Estimates from a network trained on simulations (not simulated directly)

ML-HSE06 with spin–orbit coupling run on Mg0.9375Zn0.0625S/Mg0.8125Zn0.1875S interface on AlAs0.5Sb0.5(001) (remark: this method failed a lab check) finished: ΔEv (Zn0.0625Mg0.9375S relative to Zn0.1875Mg0.8125S) = -0.15 eV